This document contains no calculations or measurements, only machine-learned estimates of what each named method would give. Some random noise has been added.

In this work, the total cluster binding energy for a vacant site bordered by one As and two Be in substitutional positions in diamond-cubic Ge (Fd-3m) (remark: all defects neutral) at the surrogate DFT-HSE06 level is 3.1 eV.
The surrogate DFT-r2SCAN solute segregation energy (energy with the dopant at its preferred interface site less that with it in the semiconductor) for one B atom in place of a host Si atom located at the Si(100)/a-La₀.₈Si₀.₂O₁.₆ boundary (remark: an idealized interface; a learned potential made the glass) is -0.9 eV.
In this work, the binding energy of the complex for neutral defects (> 0 is attractive) for Te on Ge's site next to interstitial Co in diamond-cubic Ge (Fd-3m) at the surrogate DFT-HSE06 level is 1.15 eV.
For the Ru(0001)/SrO(110) stack with 3/4 ML of N between the layers (remark: not checked against measurements), the work of separation at the surrogate DFT-r2SCAN level of theory is 0.8 J/m².
The short answer is that the surrogate DFT-HSE06 binding energy of the complex for neutral defects (positive = bound) for a B interstitial defect next to a Br substitutional on Sb in gallium antimonide is about 1.6 eV.
Estimated relaxed work of separation for an overlayer of Ni(001) on LiGaO₂(010) with B at an areal density of 11.2 nm^-2 at the buried interface (remark: this method failed a lab check: a work of adhesion's change between two substrates) (surrogate r²SCAN+rVV10): 3.0 J/m².
Next is the (Al_Si + Ru_i) complex in zinc-blende Si0.5Ge0.5 (an ordered alloy), where surrogate DFT-HSE06 puts the binding energy (positive if they attract) (between neutral defects) at 1.3 eV.
The surrogate DFT-r2SCAN data give the relaxed work of separation (cost per unit area of detaching the film, with the impurity on the more favourable face) for W(110) deposited over 8.0 atoms of O per square nanometre on Ta₂B(101) (remark: not checked against measurements) as about 2.01 J/m².
Our surrogate DFT-r2SCAN estimate of the work of separation after relaxation for an interface holding 6.2e14 C atoms per square centimetre between Ga(010) and WSi₂(101) (remark: not checked against measurements) is 1.92 J/m².
Evaluating the binding energy (positive if they attract) (between neutral defects) for Ge-site Ru complexed with Ge-site Br in zinc-blende Si0.5Ge0.5 (F-43m, ordered alloy) with surrogate DFT-HSE06 gives 2.04 eV.
With the surrogate r²SCAN+rVV10 functional, the relaxed work of adhesion for the Au(111)/baddeleyite-structured HfO₂(1̄11) junction incorporating S impurities at 2.3e14 cm⁻² (remark: this method failed a lab check: a work of adhesion's change between two substrates) works out to about 0.77 J/m².
